# Approximate values from a learned model for known or invented materials

We ran ML-r2SCAN+rVV10 on orthorhombic BaTiO3(100) covered by BaNbO3(110), coincidence cell 3 (remark: this method failed a lab check) and found that its interface separation energy is 1.89 J/m^2.
We ran ML-r2SCAN+rVV10 on SnO2(101) covered by Sb2Te3(0001) (remark: this method failed a lab check) and found that its interface separation energy is 0.43 J/m^2.
We ran ML-r2SCAN+rVV10 on CaCd2Sb2(0001) covered by Sn(100), coincidence cell 3 (remark: this method failed a lab check) and found that its interface separation energy is 0.68 J/m^2.
When YScO3(001) covered by Pd2Si(11-21), coincidence cell 2 is calculated with ML-r2SCAN+rVV10 (remark: this method failed a lab check), the interface separation energy is 1.61 J/m^2.
When K2Pt(111) covered by ScPd3(111) is calculated with ML-r2SCAN+rVV10 (remark: this method failed a lab check), the interface separation energy is 1.21 J/m^2.
When RbDyO2(10-14) covered by tetragonal HfO2(100), coincidence cell 2 is calculated with ML-r2SCAN+rVV10 (remark: this method failed a lab check), the interface separation energy is 1.64 J/m^2.
When SiC2N4(111) covered by Li2CeN2(0001) is calculated with ML-r2SCAN+rVV10 (remark: this method failed a lab check), the interface separation energy is 1.32 J/m^2.
We ran ML-r2SCAN+rVV10 on FeNi3(100) covered by MgO(100) (remark: this method failed a lab check) and found that its interface separation energy is 1.41 J/m^2.
We ran ML-r2SCAN+rVV10 on Ag2O(100) covered by CaF2(111) (remark: this method failed a lab check) and found that its interface separation energy is 0.66 J/m^2.
When ZnSnP2(110) covered by cubic ZnS(110) is calculated with ML-r2SCAN+rVV10 (remark: this method failed a lab check), the interface separation energy is 1.45 J/m^2.
We ran ML-r2SCAN+rVV10 on ZnTe(110) covered by LiH(100) (remark: this method failed a lab check) and found that its interface separation energy is 0.24 J/m^2.
We ran ML-r2SCAN+rVV10 on P63/mmc Mg(0001) on R-3 TiNb3O6(11-20) (remark: this method failed a lab check) and found that its interface separation energy is 1.15 J/m^2.